Properties predicted by machine learning (not calculations):

crystal; symmetry; case; theory; remark; result
Hf3Sn/a-ZrO2, with 2 interfacial O atoms per nm²; -; -; ML-DFT-r2SCAN; a learned potential made the glass; unrelaxed work of separation 3.80 J/m²
Ir in Pt at 900 K; -; -; ML-DFT-r2SCAN; -; free energy of segregation to grain boundaries 0.05 eV
trigonal AgW2Te2Se4; #156; -; ML-r2SCAN+rVV10; -; estimated band gap 0.00 eV
(0 1 0) orthorhombic In3Zn3LaLi surface; #63; -; an ML model of the study of adsorption in HSE06 (starting from r2SCAN's structures); -; adsorption energy of N by HSE06 0.05 eV
Zr2AlZn2PdPt3; C2; (201) surface; ML-RPBE; -; adsorption energy of C by RPBE 2.55 eV
tetragonal Al2SiTe; #122; zinc atom occupying an aluminum lattice site (Zn_Al), in the growth environment that most promotes this defect; ML-r2SCAN+rVV10 with HSE06 band edges; further charges may be stable; formation energy with Fermi level in mid gap 0.73 eV
TaRuSb; F-43m; Te on Sb's site; ML-r2SCAN with HSE06 band edges; further charges may be stable; transition level above valence band (+1/0) 1.28 eV
Pb2TeS6; P-31m; -; ML-r2SCAN and r2SCAN+rVV10; -; static dielectric constant 61.6
junction between AlAs and In0.5Al0.4375Ga0.0625As, coherently strained to (001)-oriented In0.375Al0.625As; -; -; ML-HSE06 with spin–orbit coupling; this method failed a lab check; hole barrier from the first layer into the second -0.23 eV
orthorhombic PrCu2Sb2Pd; #65; -; ML-DFT-r2SCAN; 4f levels left out; estimated band gap 0.00 eV
ScRhZn; Cmcm; -; ML-DFT-r2SCAN; -; plasma frequency 4.48 eV
rhombohedral SnCr2O4; #166; -; ML-r2SCAN+U; -; hole mass 2.42 m_e